These notes report only estimates from a machine-learned model of what the named methods would give, not calculations or measurements. Some random noise has been added.

The ML-r2SCAN prediction for the interfacial segregation energy (energy at the preferred interface site, taking the semiconductor interior as zero) of the Nb_i defect at the Si(111) face beneath a layer of Ni₃Sb (remark: an idealized interface) is about -1.70 eV.
Q: What is the ML-r2SCAN interfacial work of separation for a film of Os(0001) on MoN(101̄0) with 0.85 ML of nitrogen at the interface (remark: not checked against measurements)? A: 0.0 J m⁻².
We consider interstitial Ag next to interstitial Co in zinc-blende SiGe (F-43m, an ordered alloy), for which the ML-HSE06 pairing energy for neutral defects (isolated defects minus complex) is 1.3 eV.
Density functional theory with ML-HSE06 puts the binding energy (positive if bound) for neutral defects for Re on C's site next to W on C's site in C (Fd-3m) at 1.0 eV.
Result for Bi(0001) deposited over 7.3e14 atoms/cm² of chlorine on NiSi₂(110) (remark: not checked against measurements), ML-r2SCAN level, work of separation: 0.1 J m⁻².
For a film of Os(0001) on Nb₂O₅(111) with an amount of chromium equivalent to 0.88 ML at the interface (remark: not checked against measurements), ML-r2SCAN gives the work of separation (relaxed, with the impurity staying on whichever surface gives the lower energy) as 2.82 J m⁻².
For O on Si's site next to interstitial Na in zinc-blende SiGe (F-43m, an ordered alloy), the ML-HSE06 binding energy (positive if they attract) (between neutral defects) is 1.3 eV.
According to ML-r2SCAN, the interface segregation energy (referenced to the dopant inside the semiconductor, negative if the best interface site attracts it) for indium at a site normally held by Si at the V₃Pd (relaxed from COD 1523039)/Si(110) interface (remark: an idealized interface) equals -1.9 eV.
In the case of the Pd(111)/PtCoO₂(112̄0) stack with 0.61 ML of silicon between the layers (remark: not checked against measurements), the work of separation after relaxation from ML-r2SCAN is about 2.64 J m⁻².
Turning to vanadium at an interstitial site at the junction of BaGe₆ and Si(001) (remark: an idealized interface), the ML-r2SCAN interface segregation energy amounts to -1.6 eV.
ML-HSE06 puts the pair binding energy (isolated defects minus complex) for neutral pair from neutral constituents for a pair made of a substitutional Mo atom and a substitutional Sc atom in silicon (Si) at 2.5 eV.
We consider the Al interstitial paired with the Li interstitial in α-tin monoxide (P4/nmm, #129), for which the ML-HSE06 pair binding energy (positive if bound) for neutral defects is 0.7 eV.
The ML-HSE06 interstitial trapping energy (energy before capture minus energy after, neutral charge states throughout) for a single iron interstitial attached to a vacancy with three Si on neighbouring lattice sites in diamond-cubic germanium (Fd-3m) is 4.51 eV.
Modelling the complex formed when one zinc atom in an interstitial position joins a dopant-vacancy complex of composition Bi3V in diamond cubic Si (Fd-3m) with ML-HSE06, one finds that the trap binding energy (last interstitial only, all species neutral, positive if trapped) is 2.7 eV.
For the Cr(110)-on-La₂O₃(0001) interface carrying a sheet density of 9.4e14 nitrogen atoms per cm² (remark: not checked against measurements), ML-r2SCAN gives the film-substrate work of separation (including relaxation, with the impurity remaining on the surface where it is more stable) as 1.4 J m⁻².
Evaluating the binding energy (positive if they attract) (between neutral defects) for a complex of zinc at an interstitial site and a substitutional strontium dopant in diamond-cubic germanium with ML-HSE06 gives 3.0 eV.
Density functional theory with ML-r2SCAN puts the relaxed separation energy per unit area for Ag(001) on WSi₂(001) with boron impurities at 1.1e15 cm⁻² trapped beneath the film (remark: not checked against measurements) at 1.13 J m⁻².
The table lists the ML-HSE06 binding energy of the complex (positive = bound) for neutral pair from neutral constituents for the Ba–Ca complex (Ba_Si–Ca_Si) in zinc-blende GeSi (chemically ordered alloy) as 1.5 eV.
